To the reader: each result here is what a machine-learned model estimates the named functional would give, not a calculation or measurement. Some random noise has been added.

ML-HSE06 neutral-pair binding energy for the Mn interstitial adjacent to Se at a site normally held by S in bulk 2H-MoS2: about 0.5 eV.
System: Sc on a host lattice site with Hf at an interstitial site as its nearest neighbour in Si (Fd-3m); functional: ML-HSE06; defect-pair binding energy (all species neutral, positive for attraction): 2.8 eV.
Within ML-HSE06, the pair stabilization energy (energy saved by combining two neutral defects into a neutral complex) for Al at a site normally held by In and one F atom in an interstitial position in adjacent positions in the zinc-blende InP lattice comes to 0.70 eV.
Density functional theory with ML-HSE06 puts the cluster binding energy (isolated neutral vacancy and dopants minus the neutral cluster) for the ZnN2V complex in Ge at 4.3 eV.
The ML-r2SCAN+rVV10 prediction for the impurity-modified work of separation of the interface between Pt(111) and B-type pentoxide-type Nb2O5(111) containing F at a coverage of 0.20 ML (remark: this method failed a lab check: a work of adhesion's change between two substrates) is 1.14 J/m².
Next is Te on the F sublattice immediately neighbouring the In_Ca substitutional defect in CaF2, where ML-HSE06 puts the binding energy (drop in energy from two distant neutral defects to one neutral pair) at 5.2 eV.
According to ML-r2SCAN, the segregation energy (negative when the best interface site is more stable than a site inside the semiconductor) for a single Cr interstitial at the boundary between SiGe(001) and a film of TiPdGe (relaxed from COD 8102974) (remark: an idealized interface) equals about -2.0 eV.
With the ML-r2SCAN+rVV10 functional, the interfacial work of separation (both surfaces relaxed, impurity retained by the one that binds it more strongly) for Sb(0001) in contact with ZnO(10-10) (wurtzite structure) across an interface containing F at 0.50 monolayer coverage (remark: this method failed a lab check: a work of adhesion's change between two substrates) works out to 0.81 J/m2.
Going by ML-HSE06, the defect-defect binding energy for Si with a single Co atom replacing Si sitting right next to substitutional Al on the Si site (remark: all defects neutral) should be 0.49 eV.
The impurity-modified work of separation that ML-r2SCAN+rVV10 assigns to the W(110)/HfO2(110) (polar orthorhombic hafnia structure) interface after the addition of S at 7.5 atoms per nm² (remark: this method failed a lab check: a work of adhesion's change between two substrates) is 0.67 J/m².
